Estimated by a model fitted to DFT

BiO$_2$(100) covered by TiAl$_3$(112) / surrogate r²SCAN+rVV10 (remark: this method failed a lab check: work of separation) / W$_{sep}$ 4.2 J/m²
BaI$_2$(001) covered by BaPd(010) / surrogate r²SCAN+rVV10 (remark: this method failed a lab check: work of separation) / W$_{sep}$ 0.4 J/m²
P6/mmm LaZn5(0001) on C2/m CuNbO3(021) / surrogate r²SCAN+rVV10 (remark: this method failed a lab check: work of separation) / W$_{sep}$ 1.6 J/m²
V$_3$Ge(111) covered by Ti(0001) / surrogate r²SCAN+rVV10 / W$_{sep}$ 4.4 J/m²
Pnma Ir2Si(001) on Pmc21 AlInN2(110) [wurtzite (10-10)] / surrogate r²SCAN+rVV10 (remark: this method failed a lab check: work of separation) / W$_{sep}$ 2.4 J/m²
Mo$_3$Si(100) covered by HfN(100) / surrogate r²SCAN+rVV10 / W$_{sep}$ 3 J/m²
I-42d MgSiAs2(100) on R-3m Ba3Nb2O8(0001) / surrogate r²SCAN+rVV10 / W$_{sep}$ 1.2 J/m²
TbHg(110) covered by TaRu(111) / surrogate r²SCAN+rVV10 / W$_{sep}$ 3.3 J/m²